Estimates, from a fitted model

For each compound: ML-estimated shear modulus μ [GPa]; ML-estimated thermal conductivity [W m⁻¹ K⁻¹]
K0.0375Na0.7125CoO2: 45.0 6.1
Al1.8In0.2Ge2O7: 62 6.2
Ba0.15Mg2.85Sb0.995Bi0.995Te0.01: 16.3 1.28
Cu6Si5: 58 44.5
FeSc2O4: 62 5.7
VCr2SbO8: 93 6.1
Ti2AlSi: 78 26.4
Zr1.78Ni2Si1.22: 88 16.2
YPtPb: 46.3 12.4
Fe6Sn5: 46.6 6.6
tetragonal CrNbS4 (P42/mnm, no. 136): 34.6 4.04
SmOs3C: 118 15.7
Mo5GeB2: 139 22.0
KCo8: 51 27.7
LaV2: 17.7 7.0
MnBRh2: 85 14.6
Ca2CeO4: 60 3.78
La6C5: 25.6 2.57
Na2ZrH6O6: 22.4 2.11
Cr0.3Fe0.7: 93 13.7
Ta2ZnC: 109 26.2
hexagonal Nb0.8Rh0.2V1.92 (P6/mmm, no. 191): 50 17.4
BaY2Al2O7: 91 3.18
In0.5Fe0.5Sb: 33.1 8.2
Ti5.024Si2.2752P0.2528Al0.448: 89 8.2
AlSiW: 126 16.5
trigonal Ba3Ta2Cd0.5Ni0.5O9 (P-3m1, no. 164): 72 2.02
Zr3GeC2: 116 27.0
Cu0.03W0.97: 148 69
ZrFe2O4: 51 3.20
Co1.8Sb0.2O4: 46.7 11.4
SbTaMo2O8: 80 2.90